According to ML-r²SCAN, Ti2AlFe3Si2Ge2 (space group P4/mmm) has a vib. free energy (600 K) of -93 meV atom⁻¹.
According to ML-r²SCAN, cubic Y2BeS4 (space group #227) has a vib. free energy (600 K) of -107 meV atom⁻¹.
At the ML-r²SCAN level, rhombohedral BaIrSi3O9 (space group #160) shows a vib. free energy (600 K) of -11 meV atom⁻¹.
According to ML-r2SCAN+rVV10, tetragonal Ga2SiTe (space group #122) has a vib. free energy (600 K) of -155 meV atom⁻¹.
At the ML-r²SCAN level, cubic La4Ag6O19 (space group #197) shows a vib. free energy (600 K) of -80 meV atom⁻¹.
At the ML-r²SCAN level, orthorhombic CaSr2CrN4 (space group #31) shows a vib. free energy (600 K) of -63 meV atom⁻¹.
According to ML-r2SCAN+rVV10, orthorhombic La4Bi3Te (space group #65) has a vib. free energy (600 K) of -248 meV atom⁻¹.
At the ML-r²SCAN level, Ba3Sm4O9 (space group C2/m) shows a vib. free energy (600 K) of -118 meV atom⁻¹.
At the ML-r²SCAN level, Al2Zn2Cu2SiTe4Se4 (space group P21/c) shows a vib. free energy (600 K) of -175 meV atom⁻¹.
At the ML-r²SCAN level, monoclinic K10Co4O9 (space group #12) shows a vib. free energy (600 K) of -135 meV atom⁻¹.
According to ML-r²SCAN, tetragonal RaMnPF (space group #129) has a vib. free energy (600 K) of -151 meV atom⁻¹.
At the ML-r2SCAN+rVV10 level, tetragonal ZnGa2Te4 (space group #82) shows a vib. free energy (600 K) of -205 meV atom⁻¹.
According to ML-r²SCAN, Y3O4At (space group Cmcm) has a vib. free energy (600 K) of -94 meV atom⁻¹.
According to ML-r2SCAN+rVV10, tetragonal Ag3Zn2La3Te8 (space group #81) has a vib. free energy (600 K) of -240 meV atom⁻¹.
According to ML-r²SCAN, HfCuGeS (space group P4/nmm) has a vib. free energy (600 K) of -145 meV atom⁻¹.
At the ML-r²SCAN level, monoclinic SrC2 (space group #15) shows a vib. free energy (600 K) of -82 meV atom⁻¹.
At the ML-r²SCAN level, orthorhombic RbDyHgTe3 (space group #63) shows a vib. free energy (600 K) of -270 meV atom⁻¹.
According to ML-r2SCAN+rVV10, orthorhombic SrLuCuS3 (space group #63) has a vib. free energy (600 K) of -154 meV atom⁻¹.
According to ML-r²SCAN, monoclinic Sr4MgO5 (space group #4) has a vib. free energy (600 K) of -99 meV atom⁻¹.
According to ML-r²SCAN, tetragonal ZrCuPtAs (space group #129) has a vib. free energy (600 K) of -181 meV atom⁻¹.
At the ML-r²SCAN level, Hf3Nb3B5 (space group P3121) shows a vib. free energy (600 K) of -54 meV atom⁻¹.
At the ML-r²SCAN level, monoclinic Sr2HoNbO6 (space group #14) shows a vib. free energy (600 K) of -81 meV atom⁻¹.
At the ML-r²SCAN level, half-Heusler ZrIrSb shows a vib. free energy (600 K) of -158 meV atom⁻¹.
At the ML-r²SCAN level, orthorhombic Cu2CdGeS4 (space group #31) shows a vib. free energy (600 K) of -142 meV atom⁻¹.